Estimated by a model fitted to DFT

Calculations on O on N's site next to interstitial Be in wurtzite GaN (space group P63mc) with ML-estimated HSE06 yield a charge-conserving binding energy for O_N(+1) + Be_i(+2) → O_N–Be_i(+3) of -1.23 eV.
Calculations on the Co_i-H_i complex in polar orthorhombic HfO2 with ML-estimated HSE06 yield an energy lowering upon pairing, Co_i(+1) + H_i(+1) → Co_i–H_i(+2) of -0.04 eV.
With ML-estimated HSE06, we obtain for a nearest-neighbor pair of a S atom occupying a Si site and substitutional Be on the Si sublattice in 4H-SiC a binding energy for Be_Si(-2) + S_Si(+1) → Be_Si–S_Si(-1) of 1.26 eV.
With ML-HSE06, we obtain for a nearest-neighbor pair of an extra, interstitial F atom and an extra, interstitial Cu atom in sapphire (Al2O3) a E_B (neutral) of 6.66 eV.
With estimated HSE06, we obtain for Sb on Si's site next to Sn on Si's site in α-quartz SiO2 a E_B (neutral) of 0.19 eV.
With ML-estimated HSE06, we obtain for the 1NN complex of one Si atom in place of a host Ga atom with Hf substituting for Ga in beta-Ga2O3 (space group C2/m) a binding energy (positive if they attract) (Hf_Ga(+1) + Si_Ga(+1) → Hf_Ga–Si_Ga(+2)) of -0.28 eV.
With ML-predicted HSE06, we obtain for an interstitial vanadium atom complexed with Mg at the Al position in wurtzite AlN an E$_{b}$ for $\mathrm{Mg_{Al}}$ (q = -1) + $\mathrm{vanadium_{i}}$ (q = +1) -> ($\mathrm{Mg_{Al}}$–$\mathrm{vanadium_{i}}$) (q = 0) (energy cost of separating the pair) of 0.89 eV.